ML-HSE06+SOC predicts that the GaSb–AlₓGa₁₋ₓSb (x = 0.875) heterointerface, coherently strained to (110)-oriented Al₀.₈₇₅Ga₀.₁₂₅Sb (remark: this method failed a lab check) has an electron barrier from the first layer into the second of 0.58 eV.

ML-HSE06+SOC gives AlAs0.3125Sb0.6875/In0.5625Al0.4375As on In0.875Al0.125As(001) (remark: this method failed a lab check) an electron barrier from the first layer into the second of -0.64 eV.

ML-HSE06+SOC gives the Ge–InₓAl₁₋ₓAs (x = 0.4375) heterointerface, coherently strained to (001)-oriented Ge (remark: this method failed a lab check) an electron barrier from the first layer into the second of 0.17 eV.

ML-HSE06+SOC gives the In₀.₀₆₂₅Al₀.₂₅Ga₀.₆₈₇₅N–InₓAl₁₋ₓN (x = 0.0625) heterointerface, coherently strained to (10−10)-oriented GaN (remark: this method failed a lab check) an electron barrier from the first layer into the second of 0.74 eV.

ML-HSE06+SOC gives InAs/Zn0.0625Cd0.9375Se on InAs(110) (remark: this method failed a lab check) an electron barrier from the first layer into the second of 0.31 eV.

ML-HSE06+SOC gives GaN/Mg0.375Zn0.625O on In0.125Al0.875N(0001) (remark: this method failed a lab check) an electron barrier from the first layer into the second of 0.14 eV.

ML-HSE06+SOC gives the AlₓGa₁₋ₓP (x = 0.5)–AlP heterointerface, coherently strained to (001)-oriented GaP (remark: this method failed a lab check) an electron barrier from the first layer into the second of -0.31 eV.

ML-HSE06+SOC gives In0.1875Ga0.8125As0.25Sb0.75/Al0.1875Ga0.8125Sb on Al0.1875Ga0.8125Sb(001) (remark: this method failed a lab check) an electron barrier from the first layer into the second of 0.47 eV.

ML-HSE06+SOC predicts that the InₓGa₁₋ₓAs (x = 0.5)–InₓAl₁₋ₓP (x = 0.8125) heterointerface, coherently strained to (001)-oriented InP (remark: this method failed a lab check) has an electron barrier from the first layer into the second of 0.54 eV.

ML-HSE06+SOC predicts that the Zn₀.₇₅Cd₀.₂₅S₀.₁₈₇₅Se₀.₁₂₅Te₀.₆₈₇₅–MgSe heterointerface, coherently strained to (001)-oriented Zn₀.₆₂₅Cd₀.₃₇₅Se (remark: this method failed a lab check) has an electron barrier from the first layer into the second of 0.26 eV.

ML-HSE06+SOC gives the Ge₁₋ₓSnₓ (x = 0.125)–Al₀.₆₂₅Ga₀.₃₇₅As₀.₆₈₇₅P₀.₃₁₂₅ heterointerface, coherently strained to (110)-oriented Si (remark: this method failed a lab check) an electron barrier from the first layer into the second of 0.29 eV.

ML-HSE06+SOC predicts that the AlₓGa₁₋ₓSb (x = 0.625)–InAs₀.₀₆₂₅P₀.₆₈₇₅Sb₀.₂₅ heterointerface, coherently strained to (001)-oriented In₀.₈₁Al₀.₁₉As (remark: this method failed a lab check) has an electron barrier from the first layer into the second of -0.91 eV.

ML-HSE06+SOC predicts that the InAs₁₋ₓPₓ (x = 0.1875)–Cd₀.₆₈₇₅Mg₀.₃₁₂₅S₀.₆₂₅Se₀.₃₇₅ heterointerface, coherently strained to (001)-oriented ZnS₀.₂₅Te₀.₇₅ (remark: this method failed a lab check) has an electron barrier from the first layer into the second of 0.43 eV.

ML-HSE06+SOC predicts that the GaN–Mg₀.₃₇₅Cd₀.₂₅Zn₀.₃₇₅O heterointerface, coherently strained to (0001)-oriented AlN (remark: this method failed a lab check) has an electron barrier from the first layer into the second of -0.55 eV.

ML-HSE06+SOC gives the GaAs₁₋ₓSbₓ (x = 0.6875)–In₀.₂₅Al₀.₁₈₇₅Ga₀.₅₆₂₅As₀.₅Sb₀.₅ heterointerface, coherently strained to (001)-oriented InP (remark: this method failed a lab check) an electron barrier from the first layer into the second of -0.02 eV.

ML-HSE06+SOC gives the InₓGa₁₋ₓP (x = 0.3125)–GaAs₁₋ₓPₓ (x = 0.6875) heterointerface, coherently strained to (001)-oriented GaAs (remark: this method failed a lab check) an electron barrier from the first layer into the second of -0.08 eV.